# Estimates from a network trained on simulations for known or invented materials

We ran ML-r²SCAN on TiZrSr2N4 (I-42d) and found that its electron band mass is 0.6 m0.
When the (001) AgYO4 surface (P2/c) (from the bulk band edges) is calculated with ML-HSE06, the ionization potential is 7.8 eV.
When a neutral missing S atom in TiCu2Li2S4 (I-42m) (sulfur chemical potential at its upper limit) is calculated with ML-HSE06+D3, the E_form is 4.2 eV.
We ran ML-r²SCAN on ReMoW2C4 (Amm2) and found that its incompressibility is 367 GPa.
We ran ML-r²SCAN on InSiTe glass (atomic ratio In:Si:Te = 9:17:74) (remark: a learned potential made the glass) and found that its total dielectric constant (electronic + ionic) is 18.
We ran ML-HSE06 on URhKS3 (Cmcm) and found that its predicted band gap is 0.0 eV.
When Ni and Sb on each other's sites in SrNi2Sb2 (I4/mmm) (charge: 0) is calculated with ML-r²SCAN, the close anti-site pair energy is 2.6 eV.
When K/N-terminated diamond(001) is calculated with ML-r²SCAN, the interfacial energy γ is 3.0 J/m².
We ran ML-r2SCAN+rVV10 with HSE06 band edges on a fcc Au(111)/tetragonal Bi2OS2(001) stack (remark: this method failed a lab check) and found that its electron barrier height is -0.2 eV.
We ran ML-r²SCAN on Au4GaZn3Y2 (P-4m2) and found that its predicted band gap is 0.0 eV.
We ran ML-r2SCAN and r2SCAN+rVV10 on CuLaO2 (R-3m) and found that its static dielectric constant ε0 is 12.
We ran ML-HSE06+SOC on In0.1875Ga0.8125As0.1875P0.8125/GaAs on Si0.5Ge0.5(001) (remark: this method failed a lab check) and found that its valence-band edge of In0.1875Ga0.8125As0.1875P0.8125 above that of GaAs is -0.4 eV.
When a cubic Ir(110)/trigonal MgCl2(0001) stack is calculated with ML-r2SCAN+rVV10 with HSE06 band edges (remark: this method failed a lab check), the electron barrier height is 2.0 eV.
When the (110) Ge2ZrAl surface (Fm-3m) is calculated with ML-r²SCAN, the E_vac − EF is 4.2 eV.
When NiAl(110) on Nb2O5(111) (B-type pentoxide structure) is calculated with ML-r2SCAN+rVV10 (remark: this method failed a lab check), the W_sep is 1.0 J/m².
When AcFrPo2 (R-3m) (temperature: 300) is calculated with ML-r2SCAN+rVV10, the Tr(κL)/3 of the isotopically pure material at 300 K (BTE, r2SCAN functional) is 1.3 W/mK.